ML-r²SCAN predicts that YCu$_{4}$O (space group Cmcm, orthorhombic) has an intrinsic resistivity at 300 K of 22.5 uOhm cm.
ML-r²SCAN predicts that NaLuInCuS$_{4}$ (space group P$\bar{1}$, triclinic) has a modulus of elasticity in shear of 28.5 GPa.
ML-HSEsol gives Ga$_{4}$GeTe$_{4}$ (space group I$\bar{4}$, tetragonal) a total (electronic + ionic) dielectric constant of 12.7.
ML-r2SCAN+rVV10 gives amorphous Zn$_{0.68}$Hf$_{0.29}$Si$_{0.03}$O$_{x}$N$_{y}$ (N/(N+O) = 0.58) (remark: a learned potential made the glass) a formation energy per atom (E$_{form}$) of -1.46 eV/atom.
ML-r2SCAN with HSE06 band edges gives the PdGa/AlN(10$\bar{1}$0) interface (remark: this method failed a lab check) an n-type SBH of 2.95 eV.
ML-r2SCAN+rVV10 gives the S–Ge antisite pair in germanium disulphide (space group P$\bar{3}$m1, trigonal) (charge: 0) a formation energy of a pair of neighbouring anti-site defects of 3.39 eV.
ML-r²SCAN gives CuSi8MoP12Rh5W (space group Cmm2) a predicted bandgap of 0.03 eV.
ML-r2SCAN with HSE06 band edges gives a Ga-on-Ag antisite defect ($\mathrm{Ga_{Ag}}$) in AGS (space group I$\bar{4}$2d, tetragonal) (remark: further charges may be stable) a trap level E$_{t}$ − E$_{v}$ (+1/0) of 1.52 eV.
ML-r2SCAN with HSE06 band edges gives Co on Sc's site in ScInO3 (space group R-3) (remark: further charges may be stable) a trap level E$_{t}$ − E$_{v}$ (0/−1) of 2.75 eV.
ML-r2SCAN, quasi-harmonic to first order gives TiO(CO$_{3}$) (space group P$\bar{1}$, triclinic) an average linear CTE at 300 K (r2SCAN) of 10.4 ppm/°C.
ML-r²SCAN gives PtInF7 (space group P21/c) a total (electronic + ionic) dielectric constant of 5.68.
ML-r²SCAN gives LaIr2 on AlSb(110) an interfacial energy σ of 0.21 J m-2.
ML-r2SCAN+rVV10 gives the CoSi$_{2}$(111)/1L-SnO contact an unrelaxed work of adhesion of 1.21 J m-2.
ML-r2SCAN, quasi-harmonic to first order gives Mn3FeCu12Au8 (space group Fm-3m) an average linear CTE at 300 K (r2SCAN) of 16.4 ppm/°C.
ML-r2SCAN+rVV10 with HSE06 band edges predicts that monolayer PbI2 on Ag(110) (remark: this method failed a lab check) has an n-type SBH of -0.26 eV.
ML-r²SCAN gives Ca$_{2}$CuGe$_{2}$As (space group R3m, rhombohedral) a compression modulus of 61 GPa.
ML-r²SCAN gives Ga$_{2}$TaP$_{3}$O$_{12}$ (space group C2/m, monoclinic) a modulus of elasticity in shear of 59 GPa.
ML-r²SCAN predicts that WReC$_{2}$ (space group R$\bar{3}$m, rhombohedral) (remark: without LO-TO splitting) has a maximum zone-center phonon frequency (no LO-TO splitting) of 681 cm^-1.
ML-HSE06+SOC predicts that a Ga$_{0.875}$Al$_{0.125}$Sb/In$_{0.125}$Al$_{0.75}$Ga$_{0.125}$Sb heterostructure, coherently strained to (001)-oriented GaSb (remark: this method failed a lab check) has a valence band step from In$_{0.125}$Al$_{0.75}$Ga$_{0.125}$Sb to Al$_{0.125}$Ga$_{0.875}$Sb of 0.23 eV.
ML-r²SCAN gives amorphous SiO2/HfO2 with an oxide layer of V, at 3.6×10¹⁴ cations/cm² (remark: a learned potential made the glass; this method failed a lab check; the HfO2 is largely crystalline) a ΔVt of -0.233 V.
ML-r²SCAN predicts that Li23(O2)24 (space group C2/m) has a predicted bandgap of 0.00 eV.
ML-r²SCAN predicts that a film of Ni$_{3}$Be on a-ZrO$_{2}$, interfacial oxygen 4.5 nm⁻² (remark: a learned potential made the glass) has an unrelaxed W$_{sep}$ of 3.40 J m-2.
ML-r²SCAN predicts that amorphous Si$_{0.56}$Al$_{0.27}$Ta$_{0.17}$O$_{1.95}$ (remark: a learned potential made the glass) has a formation energy per atom (ΔE$_{f}$) of -2.95 eV/atom.
ML-DD-RSH-CAM predicts that a N-on-Se substitution ($\mathrm{N_{Se}}$) in CsAs$_{2}$Se$_{3}$ (space group Pnma, orthorhombic) (remark: further charges may be stable) has a trap level E$_{t}$ − E$_{v}$ (0/−1) of 0.86 eV.